Estimated by a model fitted to DFT

Task: estimate the ML-predicted r2SCAN result for the 0 state of the interstitial Se atom in InP [F-43m] (zinc-blende).
Answer: diffusion barrier 0.87 eV

Q: What does ML-predicted HSE06 give for the nearest-neighbour pair of substitutional In on the Ga site and the Ge_Ga substitutional defect in zinc-blende GaAs?
A: The binding energy for Ge_Ga(+1) + In_Ga(0) → Ge_Ga–In_Ga(+1) is 0 eV.

Task: estimate the ML-HSE06 result for a single F atom replacing Si adjacent to Bi occupying one Si site in Si-I (remark: shallow levels aren't counted).
Answer: transition level for +1/0 relative to the VBM 0.49 eV

Q: What does estimated HSE06 give for mobile interstitial W in the +4 charge state in BeO (wurtzite)?
A: The rate-limiting migration barrier is 2.41 eV.

Q: What does ML-predicted HSE06 give for a C atom occupying an O site paired with Cd substituting for Hf in polar orthorhombic HfO2 [Pca21]?
A: The charge-conserving binding energy for C_O(0) + Cd_Hf(-2) → C_O–Cd_Hf(-2) is 0.62 eV.

Task: estimate the estimated HSE06 result for a manganese interstitial beside calcium replacing a zinc atom in zinc-blende ZnTe.
Answer: equilibrium binding energy at mid-gap 0.24 eV

Task: estimate the ML-estimated HSE06 result for Be on Zn's site next to interstitial Be in wurtzite ZnO.
Answer: fixed-charge binding energy for Be_Zn(0) + Be_i(+2) → Be_Zn–Be_i(+2) 0.51 eV

Q: What does ML-HSE06 give for a nearest-neighbor pair of P on the Si site and Mg substituting for Hf in hafnon (HfSiO4)?
A: The complex binding energy, Mg_Hf(0) + P_Si(+1) → Mg_Hf–P_Si(+1) is 0.35 eV.

Q: What does surrogate HSE06 give for the N_O substitutional defect directly beside a single Ni interstitial in rutile SnO2?
A: The binding energy associated with N_O(+4) + Ni_i(+2) → N_O–Ni_i(+6) is -2.27 eV.

Task: estimate the ML-estimated HSE06 result for the N_B-V_B pair in h-BN [P63/mmc].
Answer: binding energy for N_B(+1) + v_B(0) → N_B–v_B(+1) 2.27 eV

Q: What does ML-estimated HSE06 give for a single B atom replacing Ga adjacent to substitutional S on the O site in monoclinic Ga2O3?
A: The binding energy evaluated at mid-gap is 0.69 eV.

Q: What does estimated HSE06 give for Mn on Zr's site next to Y on Zr's site in Hf0.5Zr0.5O2 in hafnia's polar orthorhombic form, with Hf and Zr in alternate (001) planes (remark: shallow levels aren't counted)?
A: The distance of the -3/-4 level below the conduction band is 0.79 eV.